Machine-learning estimates, not calculations

BaTiO₃(110) [P4mm]/Ca₃Ti₂O₇(100) [Cmc2₁] interface / estimated r²SCAN+rVV10 / work of separation per unit area 0.7 J/m2